Estimates, from a fitted model

Columns: ML-estimated band gap [eV]; ML-estimated formation enthalpy [eV/atom]; ML-estimated volume per atom [Å³]; ML-estimated Debye θ [kelvin]
Al$_{0.85}$Ga$_{0.15}$P 2.5 -0.76 20.4 508
CuIn$_{0.27}$Ga$_{0.73}$S$_{1.87}$Se$_{0.13}$ 2.0 -0.69 19.65 317
Cs2TlTe2ICl6 2.3 -1.2 35.3 125
Eu$_{0.97}$Cl$_{0.03}$O 1.1 -3.2 17.16 341
Zn0.71Ge0.29Se 2.0 -0.64 23.6 241
Ca0.06Zn0.94O 3.3 -1.9 12.29 409
CsNbRb$_{2}$Se$_{4}$ 2.6 -1.3 37.3 128
K$_{3}$TeSe$_{2.75}$S$_{0.25}$Cl 2.1 -1.1 32.2 160
CuGaS0.25Se0.75Te 1.5 -0.47 23.8 250
Gd$_{0.8}$Bi$_{0.2}$AgS$_{2}$ 1.7 -1.2 21.9 222
MoRb₄S₅ 2.5 -1.2 31.8 164
I$_{2}$In$_{2}$Nb$_{2}$O$_{16}$S 3.8 -1.7 14.91 289
CuPS$_{4}$Sr 3.0 -1.0 22.2 282
BaMgSi$_{3}$ [I4mm, No. 107] 0.67 -0.35 22.8 361
CsCl$_{0.9}$Br$_{0.1}$ 7.8 -2.3 36.2 166
Co$_{1.9}$Mn$_{0.1}$Te$_{3}$O$_{8}$ [C2/c, No. 15] 3.4 -1.2 14.58 270
O$_{3}$SnZr 2.7 -2.8 16.88 297
Mg$_{1.07}$Ga$_{1.69}$Al$_{0.25}$O$_{4}$ 5.6 -2.7 10.12 632
InS$_{6}$SbSi$_{3}$ 2.3 -0.66 24.2 239
I$_{3}$O$_{13}$P$_{2}$Rb 4.0 -1.2 15.27 266
AuBa3ClSe4 1.6 -1.7 30.3 175
AsBi$_{3}$S$_{2}$ 0.45 -0.24 26.6 177
Na$_{0.5}$K$_{0.5}$GaAs$_{2}$O$_{7}$ 4.6 -1.8 13.11 417
CaY2Ti3O10 3.4 -3.6 11.59 613